Estimates only: a machine-learned model predicted what each named method would give, and no value below is a calculation or measurement. Some random noise has been added.

The ML-r2SCAN prediction for the relaxed separation work (lower of the values for leaving the impurity on the film or on the substrate) of Pb(111) on Si-ended RuSi(111) (caesium chloride structure) with B impurities at 1.4e15 cm⁻² trapped beneath the film (remark: not checked against measurements) is 0.5 J/m2.
ML-r2SCAN+rVV10 puts the separation energy per unit area (after relaxation, impurity kept on the side that minimizes the energy) for Ir(001) on rutile-type IrO2(110) with 2.5 atoms/nm² of B between them (remark: this method has passed no lab check, and failed one on pairs that react) at 2.55 J/m².
Entry for an overlayer of Cu(111) on MnP-type NiGe(111) with Zr at 0.40 monolayer coverage at the buried interface (remark: this method has passed no lab check, and failed one on pairs that react): ML-r2SCAN+rVV10 relaxed work of separation (impurity left on the energetically preferred surface) = 2.9 J/m².
Modelling the Al(001)-on-Al-ended aluminium diboride-type AlB2(0001) interface carrying B at 3.2 atoms per nm² (remark: this method has passed no lab check, and failed one on pairs that react) with ML-r2SCAN+rVV10, one finds that the work of separation after relaxation is about 1.8 J/m2.
We report the ML-r2SCAN+rVV10 relaxed work of separation for a film of NiAl(110) on B-ended aluminium diboride-type ZrB2(0001) with a sheet density of 4.6e14 C atoms per cm² at the interface (remark: this method has passed no lab check, and failed one on pairs that react) as about 3.07 J/m2.
In this work, the work of adhesion (energy per area to part the interface into relaxed surfaces, leaving the impurity where the energy is lower) for the Cu(111)/HfSiO4(100) (zircon structure) interface with an amount of S equivalent to 0.64 ML (remark: this method failed a lab check: a work of adhesion's change between two substrates) at the ML-r2SCAN+rVV10 level is 0.39 J/m².
